Learned estimates of DFT results for possibly hypothetical materials.

ML-DFT-HSE06 predicts that Ba2NiO4 [I4/mmm, No. 139] has an estimated Eg of 0.00 eV.

ML-DFT-HSE06 gives Tb2CrO6 [C2/c] (remark: 4f levels left out) an estimated Eg of 2.93 eV.

ML-r²SCAN+rVV10 predicts that amorphous La0.3Sb0.13Se0.57 (remark: a learned potential made the glass) has an E_form of -1.39 eV per atom.

ML-DFT-r2SCAN predicts that the (107) surface of SrTi2Ir2 [I4/mmm] has a WF of 3.18 eV.

ML-DFT-r2SCAN gives Ba6ZnFe6N2O13 [P-1] an estimated Eg of 1.45 eV.

ML-r²SCAN with HSE06's shift gives amorphous Mo75Si15Sc10 oxide (remark: a learned potential made the glass; this method failed a lab check) an estimated optical band gap (Tauc) of 4.05 eV.

ML-DFT-r2SCAN predicts that Ba8Au4Zn [C2/m, No. 12] has a K0 of 16.6 GPa.

ML-r²SCAN+rVV10 gives trigonal BaMg2As2(0001) grown on fcc copper(111), fit 2 (remark: this method failed a lab check) an ideal work of separation of 1.64 J m-2.

ML-DFT-HSE06 gives Ba2YGaO5 [P21/c] an estimated Eg of 5.16 eV.

ML-DFT-r2SCAN gives Sc2Co4Mo6As13W3 [P-1, No. 2] a modulus of rigidity of 90 GPa.

ML-r²SCAN+rVV10 with HSE06 band edges gives a vacant Lu site in CsLuMgTe3 [Cmcm, No. 63] (in the growth that favours it most) (remark: further charges may be stable) a formation energy for EF in the middle of the band gap of 1.00 eV.

ML-r²SCAN with HSE06 band edges predicts that N-site Se in scandium mononitride (ScN) [Fm-3m, No. 225] (in the growth that favours it most) (remark: further charges may be stable) has a formation energy for EF in the middle of the band gap of 1.56 eV.